To the reader: each result here is what a machine-learned model estimates the named functional would give, not a calculation or measurement. Some random noise has been added.

With exchange and correlation described by estimated DFT (r2SCAN), the relaxed work of separation (cost per unit area of detaching the film, with the impurity on the more favourable face) for the Au(111)/NbSi2(11-21) (C40 structure) stack with 4.3e14 atoms/cm² of H between the layers (remark: not checked against measurements) is 1.7 J m-2.
With estimated r2SCAN+rVV10, the relaxed film-substrate work of separation for NiAl(110)/N-terminated TaN(11-21) (ε-TaN structure) with 7.1 atoms of Al per square nanometre between film and substrate (remark: this method has passed no lab check, and failed one on pairs that react) is about 2.78 J m-2.
Modelling N at a site normally held by Si at the plane of contact between TiAl3 and Si(111) (remark: an idealized interface) with estimated DFT (r2SCAN), one finds that the solute segregation energy (energy with the dopant at its preferred interface site less that with it in the semiconductor) is -2.7 eV.
Estimated DFT (r2SCAN) predicts the solute segregation energy (energy with the dopant at its preferred interface site less that with it in the semiconductor) for substitutional Be on the Si site at the La2Ni3 (relaxed from COD 1540869)/Si(110) interface (remark: an idealized interface) to be -1.4 eV.
The E_b for neutral pair from neutral constituents (energy cost of separating the pair) that estimated hybrid DFT (HSE06) assigns to the Vac_O-S_O complex in cubic scandium(III) oxide (#206) is 0.2 eV.
With estimated hybrid DFT (HSE06), the total binding energy for the dopant-decorated vacancy Sn3V in diamond cubic Si (Fd-3m) (remark: all defects neutral) is 2.1 eV.
With the estimated DFT (r2SCAN) functional, the energy of segregation (dopant at the optimal interface site minus dopant in the semiconductor) for Ga at a site normally held by Si at the interface between Y and SiGe(100) (remark: an idealized interface) works out to -1.0 eV.
Note that the estimated hybrid DFT (HSE06) total association energy (energy released when the vacancy and all dopants come together, all species neutral) for the vacancy-dopant cluster P2ZnV in diamond cubic Si is 5.2 eV.
For reference, the estimated r2SCAN+rVV10 film-substrate work of separation (including relaxation, with the impurity remaining on the surface where it is more stable) for an overlayer of Ce(001) on TaSi2(10-11) (C40 structure) with Mn at 13.5 atoms per nm² at the buried interface (remark: this method has passed no lab check, and failed one on pairs that react) is about 3.54 J m-2.
